Estimated by a model fitted to DFT

Crystal; Space group; Case; Functional; Result
α-quartz GeO2; -; complex of S at an O site and a Ge interstitial; surrogate HSE06; binding energy in the neutral charge state 0.81 eV
monoclinic HfO2; P21/c; extra N atom between lattice sites directly beside Si at a site normally held by O; estimated HSE06; binding energy (Fermi level at mid-gap) 3.79 eV